Estimates, from a fitted model

Columns: ML-estimated volume per atom [Å³]; ML-estimated formation enthalpy [eV atom⁻¹]
KMo3Cl9 = 24.2, -1.3
Zr3Pt2Al6 = 16.90, -0.9
FeH10Yb4N2Cl2 = 11.89, -1.0
Zr2Si6O = 15.34, -0.9
AlBiF6 = 13.50, -3.1
NdIn4Cu2 (space group Pnma) = 20.8, -0.35
Ca3Si2Co3 = 19.94, -0.42
AlScAs2O9 = 13.31, -2.4
NaLaTe2 = 34.3, -1.6
NaSr3TaS6 = 24.1, -1.9
H6C6Br2N2O (space group P-1) = 12.22, -0.09
FeTiF6 (space group R-3) = 13.54, -3.2
CrH6Ce4O6 = 11.80, -2.2
Ba1.8Ca1.2Si4 = 27.1, -0.50
O2PbTa = 15.68, -2.0
Cs3NbS4 = 35.9, -1.5
NaCuZnS2 = 18.31, -0.9
NaH8I4FO2 = 18.46, -0.9
C3Cl = 15.56, 0.12
Na2Si2SnS6 = 23.4, -1.0
La6Yb5Co21Ge15 = 16.63, -0.56
SrMoN2O = 14.06, -1.4
Cs2Sr2(SO4)3 = 16.77, -2.3
LuGeO2 = 14.47, -2.6